formula & space group & method & electron-phonon resistivity at 300 K [uOhm cm] \\
\hline
NaBa$_{3}$Zr$_{4}$Sr$_{8}$ & P3$_{2}$21, #154 & ML-GGA-PBEsol & 118 \\